Learned estimates of DFT results for materials that may not exist (not first-principles results).

Within ML-r²SCAN, monoclinic Rh4FeGa (C2/m, no. 12) is found to have a Poisson's ratio ν of 0.322.

monoclinic Pb3LaLi4 (C2/m, no. 12) was studied in ML-r²SCAN, where its imaginary dielectric function ε2 (interband only) at 1.5 eV equals 17.6.